| crystal | functional | remark | static dielectric constant |
|---|---|---|---|
| amorphous Si81Co19 oxide | ML-DFT (r2SCAN) | a learned potential made the glass | 4.49 |
| Ta-Lu-O glass (cation ratio Ta:Lu = 73:27) | ML-DFT (r2SCAN) | a learned potential made the glass | 17.0 |
| Hf-Si-Al-O glass (cation ratio Hf:Si:Al = 81:16:3) | ML-DFT (r2SCAN) | a learned potential made the glass | 15.6 |
| Se-La-Ge glass (41 at.% La and 12 at.% Ge, balance Se) | ML-DFT (r2SCAN) | a learned potential made the glass | 24.0 |